formula & space group & case & method & remark & result \\
\hline
Zr5C3Zn2(01-18) & R-3m, rhombohedral & - & ML-DFT-PBEsol & - & work function φ 3.36 eV \\
calcium fluoride (111) [Fm-3m] on top of ScAuSn(100) [F-43m] & - & - & ML-r2SCAN+rVV10 with HSE06 band edges & - & ΔE_v (CaF2 relative to ScAuSn) -6.75 eV \\
PdHg & P213 & - & ML-DFT (r2SCAN) & - & intraband plasma frequency 5.27 eV \\
cadmium(II) carbonate & Pna21, orthorhombic & - & ML-r2SCANh & - & electronic dielectric constant 2.98 \\
palladium(001) in contact with alumina(0001) (corundum structure) & - & - & ML-r2SCAN+rVV10 & this method failed a lab check & W_sep 1.41 J/m2 \\
Mg3Al on amorphous ZrO2 & - & - & ML-DFT (r2SCAN) & a learned potential made the glass; this method failed a lab check & gate electrode EWF 3.51 eV \\
Al alloyed with Hg (T = 650 K) & - & - & ML-DFT (r2SCAN) & - & free energy of solute segregation to grain boundaries -0.43 eV \\
AlIrNb & Amm2, orthorhombic & - & ML-DFT (LDA) & - & enthalpy of formation -0.67 eV per atom \\
rubidium germanium iodide (100) [Pm-3m] on top of carbon(100) [Fd-3m] & - & - & ML-r2SCAN+rVV10 with HSE06 band edges & - & ΔE_v (RbGeI3 relative to C) 1.91 eV \\
Ti7CeMg8O24 & I4mm, tetragonal & O vacancy migration, ion charge: -2, path: the easiest & ML-r2SCAN on a learned potential's paths & - & migration barrier 0.79 eV \\
ErBi on c-BN(001) & - & - & ML-DFT (r2SCAN) & - & interface energy per unit area 3.13 J/m2 \\
MoMg3N4 & Pmn21, orthorhombic & H in an interstitial position (H_i) & ML-DD-RSH-CAM & further charges may be stable & acceptor ionization energy (0/-1) 3.93 eV \\
WVCu6Se8 & F-43m, cubic & Ni atom occupying a Cu lattice site (Ni_Cu) & ML-r2SCAN+rVV10 with HSE06 band edges & further charges may be stable & (+1/0) thermodynamic transition level above the valence band edge 0.27 eV \\
RhLa3Se2(001) & I4/mmm, tetragonal & - & ML-r2SCAN+rVV10 & - & work function φ 2.72 eV \\
R-3c Al2O3(0001) on Fm-3m BaF2(111) & - & - & ML-r2SCAN+rVV10 with HSE06 band edges & - & ΔE_v (Al2O3 relative to BaF2) 2.13 eV \\
indium(101) in contact with Al2SiO5(101) (andalusite structure) & - & - & ML-r2SCAN+rVV10 with HSE06 band edges & - & n-type barrier height 2.44 eV \\
CuYLaPO2 & P63mc, hexagonal & - & ML-r2SCAN+U+rVV10 & - & m_h* 0.56 m_e \\
Ti4ScY3 & P4/mmm, tetragonal & neutral Y vacancy (V_Y), Y-rich growth conditions & ML-DFT (r2SCAN) & - & ΔE_f 1.94 eV \\
interface of AlSb0.5As0.5 with Ga0.25Al0.75As (substrate: AlAs0.5Sb0.5(001)) & - & - & ML-HSE06 + spin-orbit coupling & this method failed a lab check & ΔE_v (AlAs0.5Sb0.5 relative to Al0.75Ga0.25As) 0.18 eV \\
Na7Y3Th14S25 & P-62m & - & ML-DFT (r2SCAN) & - & enthalpy of formation -2.00 eV per atom \\
titanium nitride (100)–monolayer molybdenum diselenide interface & - & - & ML-r2SCAN+rVV10 & - & work of separation without relaxation 0.73 J/m2 \\
Zr6ScMgLi13N14(0001) & P3, trigonal & - & ML-DFT (r2SCAN) & - & VBM depth below vacuum 2.53 eV \\
Hg4MgS5 & I-4m2, tetragonal & H in an interstitial position (H_i) & an ML model of the study of a defect (r2SCAN+rVV10, against HSE06's band edges) & further charges may be stable & E_f(defect) at E_F = (E_V + E_C)/2 for the most favorable chemical potentials 0.50 eV \\
glassy SnInTeSe (atomic ratio Sn:In:Te:Se = 59:7:11:23) & - & - & ML-r2SCAN+rVV10 & a learned potential made the glass & elastic modulus 34.0 GPa \\